A fitted model's guesses for possibly hypothetical materials (not first-principles results):

We ran ML-r²SCAN on amorphous Se-Te-As-P (23 at.% Te, 7 at.% As and 5 at.% P, balance Se) (remark: a learned potential made the glass) and found that its static dielectric constant is 15.9.
When a vanadium substitutional on hafnium in Hf3O8Ti in P-1, no. 2 is calculated with ML-r2SCAN with HSE06 band edges (remark: further charges may be stable), the transition level above valence band (+1/0) is 2.17 eV.
When C5NpSr4 in I4, no. 79 is calculated with ML-r²SCAN, the energy of formation is -0.10 eV/atom.
We ran ML-r2SCAN+rVV10 with HSE06 band edges on TiAlN2(001) [rock salt (100)] deposited on AlN(11-20) (remark: this method failed a lab check) and found that its electron barrier is 2.15 eV.